Surrogate-model predictions

## LaNi2 (111) [Fd-3m]/YGe (001) [Cmcm] interface
ML-predicted r2SCAN+rVV10 results
work of separation (WoS): 1.91 J/m2

## Ag (001)/K2NiF4-structured Sr2TiO4 (001) stack
ML-predicted r2SCAN+rVV10 results
remark: this method failed a lab check: a work of adhesion's change between two substrates
interfacial cleavage energy: 0.7 J/m2

## Mo (110) [Im-3m]/Hf5Si3 (0001) [P6_3/mcm] interface
ML-predicted r2SCAN+rVV10 results
work of separation (WoS): 4.5 J/m2

## NbIr3 (110) [Pm-3m]/Na2Se (110) [Fm-3m] interface
ML-predicted r2SCAN+rVV10 results
remark: this method failed a lab check: work of separation
work of separation (WoS): 1.63 J/m2

## V (110) [Im-3m]/Nb3Au (110) [Pm-3n] interface
ML-predicted r2SCAN+rVV10 results
work of separation (WoS): 4.63 J/m2

## Pm-3m LaMg(100) on I4/mmm NbGa3(001)
ML-predicted r2SCAN+rVV10 results
work of separation (WoS): 2.74 J/m2

## NbSi2 (0001) [P6_222]/PtSi (101) [Pnma] interface
ML-predicted r2SCAN+rVV10 results
work of separation (WoS): 3.43 J/m2

## TiTc (110) [Pm-3m]/Ru (10-11) [P6_3/mmc] interface
ML-predicted r2SCAN+rVV10 results
work of separation (WoS): 5.68 J/m2

## Ag3PO4 (110) [P-43n]/OsSb2 (010) [Pnnm] interface
ML-predicted r2SCAN+rVV10 results
work of separation (WoS): 1.26 J/m2

## Nb5N6 (0001) [P6_3/mcm]/Au (111) [Fm-3m] interface
ML-predicted r2SCAN+rVV10 results
work of separation (WoS): 2.64 J/m2

## MoB2 (10-11) [R-3m]/CdS (110) [F-43m] interface
ML-predicted r2SCAN+rVV10 results
remark: this method failed a lab check: work of separation
work of separation (WoS): 2 J/m2

## TaAs2 (20-1) [C2/m]/Nb2Se (001) [C2/m] interface
ML-predicted r2SCAN+rVV10 results
work of separation (WoS): 1.75 J/m2